Estimated by a model fitted to DFT

rhombohedral PdCoO2(01-15) covered by orthorhombic CoB(110) by estimated r2SCAN+rVV10 => work of separation 3.3 J/m²
I-42d MgGeP2(110) on P63/mmc LaSeF(10-12) by estimated r2SCAN+rVV10 => work of separation 1 J/m²
rhombohedral ZnTiO3(0001) covered by cubic TbHg(111) by estimated r2SCAN+rVV10 (remark: this method failed a lab check: work of separation) => work of separation 2.8 J/m²
cubic K2Se(111) covered by tetragonal TiAlN2(001) [rock salt (100)] by estimated r2SCAN+rVV10 (remark: this method failed a lab check: work of separation) => work of separation 0.4 J/m²
CsCl-type ThTe(100) covered by cubic Laves phase ScNi2(110) by estimated r2SCAN+rVV10 => work of separation 3.9 J/m²
monoclinic BiO2(11-1) covered by face-centered cubic Ag(111) by estimated r2SCAN+rVV10 (remark: this method failed a lab check: work of separation) => work of separation 1.3 J/m²
Zr(0001) on ZrSiO4(101) (zircon structure) by estimated r2SCAN+rVV10 (remark: this method failed a lab check: a work of adhesion's change between two substrates) => work of separation 2.2 J/m²
cubic InAs(100) covered by hexagonal MoTe2(0001) by estimated r2SCAN+rVV10 => work of separation 0.3 J/m²